Surrogate-model predictions

formula; case; method; remark; charge-state transition level (1+/0) referenced to the VBM [eV]
h-BN; Na–Ti complex (Na(B)–Ti(B)); estimated HSE06; shallow levels aren't counted; 1.37